Machine-learning estimates, not calculations

surrogate r2SCAN+rVV10 predicts that a NbAu2(10-10)/ZrS2(0001) stack (remark: this method failed a lab check: work of separation) has a work of separation of 1.96 J/m².
surrogate r2SCAN+rVV10 gives I4/mcm CuAl2(211) on P21/m ZrTe3(001) a work of separation of 0.85 J/m².
surrogate r2SCAN+rVV10 gives an YbIn(110)/TaO2(100) stack a work of separation of 1.3 J/m².
surrogate r2SCAN+rVV10 predicts that an YGe(111)/Ti2N(111) stack has a work of separation of 3.21 J/m².
surrogate r2SCAN+rVV10 gives a Pb(100)/Ca3SnO(100) stack (remark: this method failed a lab check: work of separation) a work of separation of 0.8 J/m².
surrogate r2SCAN+rVV10 predicts that a Zr2Ni(101)/IrO2(110) stack has a work of separation of 5.74 J/m².
surrogate r2SCAN+rVV10 predicts that a Ti3O(0001)/NiAs(10-10) stack has a work of separation of 3.8 J/m².
surrogate r2SCAN+rVV10 gives an Ag3AsSe3(11-20)/KDyS2(0001) stack a work of separation of 0.45 J/m².
surrogate r2SCAN+rVV10 gives a LiOH(001)/ferroelectric orthorhombic HfO2(100) stack a work of separation of 1.14 J/m².
surrogate r2SCAN+rVV10 gives an Ag(111)/Mo5Ge3(110) stack a work of separation of 2.5 J/m².
surrogate r2SCAN+rVV10 predicts that a TbZn(100)/cubic CuI(110) stack (remark: this method failed a lab check: work of separation) has a work of separation of 1.83 J/m².
surrogate r2SCAN+rVV10 predicts that an ErAs(100)/CaHI(001) stack (remark: this method failed a lab check: work of separation) has a work of separation of 0.43 J/m².
surrogate r2SCAN+rVV10 predicts that a V2AlC(0001)/Mo(111) stack has a work of separation of 4.6 J/m².
surrogate r2SCAN+rVV10 gives a LaRu2(111)/AlP(110) stack (remark: this method failed a lab check: work of separation) a work of separation of 1.81 J/m².
surrogate r2SCAN+rVV10 gives a LuMg(110)/ZnGeP2(110) stack (remark: this method failed a lab check: work of separation) a work of separation of 2.71 J/m².
surrogate r2SCAN+rVV10 gives a Ti3InN(110)/Ge(100) stack (remark: this method failed a lab check: work of separation) a work of separation of 4.12 J/m².
surrogate r2SCAN+rVV10 predicts that a ZrNi3(10-10)/Cu3Al(021) stack has a work of separation of 4.23 J/m².
surrogate r2SCAN+rVV10 gives a SrSn(111)/Ta(110) stack a work of separation of 2.14 J/m².
surrogate r2SCAN+rVV10 predicts that a MnPd(110)/Ge(111) stack (remark: this method failed a lab check: work of separation) has a work of separation of 2.33 J/m².
surrogate r2SCAN+rVV10 predicts that a ThRh3(100)/Cu2S(101) stack (remark: this method failed a lab check: work of separation) has a work of separation of 3.12 J/m².
surrogate r2SCAN+rVV10 predicts that Pm-3m CuAu3(100) on P63/mmc WSe2(0001) (remark: this method failed a lab check: work of separation) has a work of separation of 0.92 J/m².
surrogate r2SCAN+rVV10 predicts that a Dy(0001)/Ho(0001) stack has a work of separation of 2.39 J/m².
surrogate r2SCAN+rVV10 gives a TiRu(111)/Hf2S(0001) stack a work of separation of 4.8 J/m².
surrogate r2SCAN+rVV10 gives the N-terminated Ta2N(0001) (ε-Fe2N structure)–Pb(111) interface (remark: this method has passed no lab check, and failed one on pairs that react) a work of separation of 0.85 J/m².
surrogate r2SCAN+rVV10 predicts that I4/mmm La2BiO2(101) on R-3m RbTbSe2(0001) (remark: this method failed a lab check: work of separation) has a work of separation of 0.54 J/m².
surrogate r2SCAN+rVV10 gives a ZrN(100)/hexagonal Co(10-11) stack a work of separation of 2.68 J/m².
surrogate r2SCAN+rVV10 gives an Al(111)/Cr(110) stack a work of separation of 3.83 J/m².
surrogate r2SCAN+rVV10 gives a TiS2(0001)/Sc2O2S(0001) stack a work of separation of 0.52 J/m².
surrogate r2SCAN+rVV10 predicts that Pm-3m ZrIr3(100) on P42/mnm MnO2(100) (remark: this method failed a lab check: work of separation) has a work of separation of 3.16 J/m².
surrogate r2SCAN+rVV10 gives the TiC(110) (rock salt structure)–Ni(111) interface (remark: this method has passed no lab check, and failed one on pairs that react) a work of separation of 4.84 J/m².
surrogate r2SCAN+rVV10 predicts that the ScPO4(100) (zircon structure)–Pd(111) interface (remark: this method failed a lab check: a work of adhesion's change between two substrates) has a work of separation of 0.83 J/m².
surrogate r2SCAN+rVV10 gives Fd-3m TiW(100) [bcc (100)] on Pm-3m FeNi3(110) a work of separation of 4.74 J/m².